Calculated results with some random noise added

Formula	Space group	Case	Method	Remark	Result
α-Al2O3	#167	Ga–Zn defect pair (GaAl–ZnAl)	approximate DFT-HSE06	-	association energy for Ga_Al^{×} + Zn_Al′ -> (Ga_Al-Zn_Al)′ (energy released on pairing) 0.39 eV
hexagonal GaN	-	F–H defect pair (F_N–H_i)	approximate DFT-HSE06	-	association energy for F_N^{×} + H_i^{•} -> (F_N-H_i)^{•} (energy released on pairing) 2.11 eV
monoclinic HfO2	P21/c	Ca on Hf's site next to Mg on Hf's site	approximate DFT-HSE06	the host may rearrange around Ca_Hf–Mg_Hf(0); the host may rearrange around Ca_Hf(0)	association energy for Ca_Hf^{×} + Mg_Hf^{×} -> (Ca_Hf-Mg_Hf)^{×} (energy released on pairing) 1.2 eV
monoclinic ZrO2	-	Si–H defect pair (Si_Zr–H_i)	approximate DFT-HSE06	-	association energy for neutral defects (energy released on pairing) 1.19 eV